Estimates, from a fitted model

Columns: ML-estimated bandgap [electronvolts]; ML-estimated heat of formation [eV/atom]
Yb3AlSe3F6 = 2.3 -3.3
K2CdSiTe4 = 1.9 -0.73
Sn1.01In0.01Ga0.0098Hg0.0002N = 1.3 0.04
Si0.23Ge0.77 = 0.9 -0.04
RbSiAsS5 = 2.6 -0.76
NaIn0.94Fe0.06O2 = 3.2 -1.9
Ni0.98Zn0.02O = 3.8 -1.3
KHoCdS3 = 3.2 -1.7